Compound & Symmetry & Method & Characteristic Debye temperature Θ [K] \\
\hline
Al1 Na3 O1 & #63 & ML-r²SCAN & 337 \\
Ba2MgPd4Ga3 & P-4m2 & ML-r²SCAN & 182 \\